Estimated by a model fitted to DFT

bixbyite In2O3 in Ia-3, nearest-neighbour configuration of one S atom in place of a host O atom and Na occupying one In site by estimated HSE06 (remark: shallow levels aren't counted) => (+4/+2) level measured from the valence band maximum 1.34 eV
α-Al2O3, Ca on Al's site next to Zn on Al's site by estimated HSE06 (remark: shallow levels aren't counted) => energy of the -1/-2 transition above the valence band top 1.85 eV
tetragonal SrTiO3, Y on Sr's site next to interstitial O by estimated HSE06 (remark: shallow levels aren't counted) => ε(+3/+2) above the valence band maximum 0.68 eV
silicon, complex of an extra, interstitial Fe atom and an extra, interstitial Si atom by ML-estimated HSE06 (remark: shallow levels aren't counted) => +1/0 level below the conduction band minimum 0.7 eV
zinc-blende SiGe in F-43m, Sr substituting for Ge beside Sb replacing a Si atom, an ordered alloy by ML-estimated HSE06 (remark: shallow levels aren't counted) => 0/-1 level, VBM-referenced 0.52 eV
zinc-blende GaSb, first-neighbour pair formed by Ga at a site normally held by Sb and one Lu atom in place of a host Ga atom by ML-predicted HSE06 (remark: shallow levels aren't counted) => transition level above valence band (0/-1) 0.18 eV
cubic BN, 1NN complex of one Ni atom in an interstitial position with substitutional P on the B site by estimated HSE06 (remark: shallow levels aren't counted) => distance of the -1/-2 level below the conduction band 0.14 eV
A-type La2O3, C substituting for O paired with P at a site normally held by La at nearest-neighbour distance by estimated HSE06 (remark: shallow levels aren't counted) => +4/+2 thermodynamic level (from VBM) 2.96 eV
wurtzite AlN, mobile interstitial Sb in charge state +3 by ML-predicted HSE06 => energy barrier for diffusion (excluding formation) 2.02 eV
beta-Si3N4 in P63/m, magnesium on the silicon site next to interstitial sodium by ML-HSE06 => binding energy associated with Mg_Si(-1) + Na_i(+1) → Mg_Si–Na_i(0) 1 eV
zinc-blende ZnS, nearest-neighbour pair of the Ag_Zn substitutional defect and substitutional Na on the Zn site by ML-estimated HSE06 (remark: shallow levels aren't counted) => thermodynamic charge transition level (0/-1) from the valence band 0.37 eV
hexagonal GaN, Li_i defect as a nearest neighbour of a single Be interstitial by surrogate HSE06 => binding energy of the +1 complex -0.13 eV
rutile SnO2, Mg on the Sn site beside Be replacing a Sn atom by surrogate HSE06 (remark: shallow levels aren't counted) => +1/0 level relative to the VBM 0.36 eV
beta-Ga2O3, Ti on the Ga site beside an As atom occupying an O site by ML-estimated HSE06 => binding energy for E_F pinned at the conduction band's bottom -0.02 eV
C in Fd-3m, Sn_C-K_i complex by ML-estimated HSE06 => binding energy for E_F pinned at mid-gap -0.07 eV
alpha-quartz SiO2, Cd on Si's site next to a vacancy of O by ML-HSE06 => binding energy of the 0 complex 5.52 eV
germanium, P_Ge substitution beside Ag in place of one Ge atom by ML-predicted HSE06 => pair binding energy for a Fermi level at the conduction band's bottom 1.05 eV
cubic Y2O3, Sn on Y's site next to a vacancy of O by surrogate HSE06 (remark: shallow levels aren't counted) => E_C − ε(+2/+1) 2.73 eV
monoclinic ZrO2, Al in place of one Zr atom next to Lu in place of one Zr atom by estimated HSE06 => charge-conserving binding energy for Al_Zr(+1) + Lu_Zr(-1) → Al_Zr–Lu_Zr(0) 1.39 eV
GeO2 in P42/mnm, migration of interstitial I, rutile, charge +1 by ML-estimated r2SCAN => long-range migration barrier 0.94 eV
LaAlO3 in R-3c, Si(i)(+4), rhombohedral by surrogate r2SCAN => long-range migration barrier 2.19 eV
monoclinic HfO2, zirconium replacing a hafnium atom next to interstitial nickel by surrogate HSE06 => binding energy associated with Zr_Hf(0) + Ni_i(0) → Zr_Hf–Ni_i(0) 0.11 eV
WSe2, diffusing Pd interstitials carrying total charge +2, bulk 2H by estimated HSE06 => hopping barrier for long-range diffusion 1.16 eV
3C-SiC, Au_C-Sn_C complex by estimated HSE06 (remark: shallow levels aren't counted) => +1/0 level, VBM-referenced 0.91 eV
In0.5Ga0.5As, with In and Ga in alternate (001) planes (the real alloy is mostly random), Ca_Ga-V_In pair by ML-HSE06 => reaction energy gain for Ca_Ga(-1) + v_In(0) + h⁺ → Ca_Ga–v_In(0) 1.05 eV
wurtzite BeO, substitutional F on the O sublattice next to N on the O site by estimated HSE06 (remark: shallow levels aren't counted) => position of the +2/+1 level above the VBM 0.62 eV
wurtzite ZnO, nearest-neighbor pair of interstitial lithium and an aluminum atom occupying a zinc site by surrogate HSE06 => pair binding energy (Al_Zn(+1) + Li_i(+1) → Al_Zn–Li_i(+2)) -0.59 eV
anatase TiO2, Ca on the Ti site next to a H_i interstitial by surrogate HSE06 (remark: shallow levels aren't counted) => +2/+1 thermodynamic level (from VBM) 0.7 eV
crystalline InGaZnO4, with Ga and Zn ordered in rows, Hf_In substitution paired with substitutional Mg on the In sublattice by ML-estimated HSE06 => binding energy of the 0 complex 0.44 eV
HfZrO4 in Pc, complex of the O_i defect and Ge on the Zr sublattice at nearest-neighbour separation, an ordered alloy by ML-HSE06 => reaction energy gain for Ge_Zr(0) + O_i(+2) → Ge_Zr–O_i(+2) 0.7 eV
ZB InP, complex of an As atom occupying an In site and a Cu_i interstitial by ML-HSE06 => binding energy evaluated at mid-gap 0.3 eV
ZnSe in F-43m, P interstitial with charge -1, zinc-blende by ML-predicted r2SCAN => activation energy for migration 0.84 eV